- tetragonal MnPt(001)/cubic AlP(100) stack: ML-r2SCAN+rVV10 with HSE06 band edges (remark: this method failed a lab check) electron barrier 0.99 eV